Neural-network predictions for known or invented materials (not simulated directly).

At the ML-HSE06+SOC level, In0.25Al0.3125Ga0.4375As0.6875Sb0.3125/AlSb on InP(110) (remark: this method failed a lab check) shows a VBM of the first layer relative to the second layer of -0.31 eV. According to ML-r2SCAN+rVV10 with HSE06 band edges, a TiC(100) contact to 1L-WSSe (Se side down) (remark: this method failed a lab check) has an electron injection barrier of 1.20 eV.